Estimates from a network trained on simulations for materials that may not exist (not calculations).

Formula & Space group & Case & Theory & Formation enthalpy [eV] \\
\hline
Ni3Te9O16 & P-3m1 & neutral O vacancy, O-rich & ML-r2SCAN & 2.29 \\
Zn3Sc2N4 & P-3m1 & neutral Zn vacancy, Zn-rich & ML-r2SCAN & 1.69 \\
tetragonal RbScO₂ & I4̄2d & Vac(O)⁰ center, O-rich & ML-r2SCAN & 6.55 \\
La2PtN2 & I4/mmm & neutral Pt vacancy, Pt-rich & ML-r2SCAN & 1.73 \\
tetragonal InGa₃Co₂Te₆S₂ & I4̄ & Vac(Ga)⁰ center, Ga-rich & ML-r2SCAN & 2.54 \\
Ni2ZnSi & Pmn21 & neutral Zn vacancy, Zn-rich & ML-r2SCAN & 1.08 \\
tetragonal KNaUSiO₆ & P4₂/m & Vac(K)⁰ center, K-rich & ML-r2SCAN+U & 5.30 \\
orthorhombic HgZn₂Se₃ & Pmm2 & Vac(Se)⁰ center, Se-rich & ML-r2SCAN+rVV10 & 1.81 \\
monoclinic Ba₂LaNbO₆ & C2 & Vac(O)⁰ center, O-rich & ML-r2SCAN & 6.34 \\
hexagonal Mo₅Si₃B & P6₃/mcm & Vac(Mo)⁰ center, Mo-rich & ML-r2SCAN & 1.38 \\
orthorhombic Y₂CoRhAl & Imm2 & Vac(Co)⁰ center, Co-rich & ML-r2SCAN & 0.89 \\
rhombohedral MgHfO₃ & R3c & Vac(Hf)⁰ center, Hf-rich & ML-r2SCAN & 16.48 \\